Estimates for ideal, clean interfaces

R-3m Sr2NBr(10-11) on Pnnm Bi2O2S(021); ML-predicted r2SCAN+rVV10; work of separation 0.97 J/m²
F-43m BeS(110) on Fm-3m HfO2(110); ML-predicted r2SCAN+rVV10; work of separation 1.86 J/m²
cubic TbZn(100)/monoclinic alumina(100); ML-predicted r2SCAN+rVV10 (remark: this method failed a lab check: work of separation); work of separation 1.18 J/m²
orthorhombic copper germanide (001)/orthorhombic sodium magnesium fluoride (010); ML-predicted r2SCAN+rVV10 (remark: this method failed a lab check: work of separation); work of separation 0.46 J/m²